Please note that all values here are machine-learned estimates of the indicated method's results, not actual calculations or measurements. Some random noise has been added.

Within the ML-HSE06 approximation, the neutral binding energy (referenced to the two isolated neutral defects, positive if pairing is favoured) for As occupying one N site as a nearest neighbour of interstitial S in bulk hexagonal BN takes the value about 2.7 eV.
Entry for a single Ta interstitial at the plane of contact between La5Si3 and Si(001) (remark: an idealized interface): ML-r2SCAN interfacial segregation energy = -2.25 eV.
System: a layer of Ag(111) on a substrate of rock salt-type TiN(110) with N impurities at 7.3e14 cm⁻² sandwiched between them (remark: not checked against measurements); functional: ML-r2SCAN; relaxed separation work (lower of the values for leaving the impurity on the film or on the substrate): 0.8 J/m2.
The defect-pair binding energy (all species neutral, positive for attraction) obtained with ML-HSE06 for monoclinic ZrO2 containing an interstitial Mo atom and the W interstitial as nearest neighbours is about 0.4 eV.
Density functional theory with ML-r2SCAN+rVV10 puts the work of separation (relaxed, with the impurity staying on whichever surface gives the lower energy) for a layer of Au(001) on a substrate of rock salt-type NaCl(001) with 2.6e14 O atoms per square centimetre sandwiched between them (remark: this method failed a lab check: a work of adhesion's change between two substrates) at about 0.5 J/m2.
With ML-HSE06, the pairing energy (isolated neutral defects minus neutral pair, positive if bound) for SiGe (F-43m) with an empty Si lattice site sitting right next to an extra Fe atom between lattice sites is 3.2 eV.
The ML-r2SCAN value of the bulk-to-interface transfer energy (dopant energy at the best interface site minus that in the semiconductor) for interstitial F at an interface site in the Zn/Si(111) stack (remark: an idealized interface) is -0.8 eV.
With exchange and correlation described by ML-HSE06, the neutral-pair binding energy (positive when the pair is more stable than its separate neutral parts) for an interstitial Ag atom and the vanadium-on-Si substitution on neighbouring sites in silicon is about 0.94 eV.
If you need the segregation energy (best interface site versus semiconductor bulk, negative values favour pile-up) for substitutional Be at the buried interface of LaC2-covered Si(001) (remark: an idealized interface), ML-r2SCAN gives -1.7 eV.
According to ML-HSE06, the binding energy for one F atom in an interstitial position adjacent to Sb occupying one O site in cuprite Cu2O (remark: all defects neutral) equals 0.2 eV.
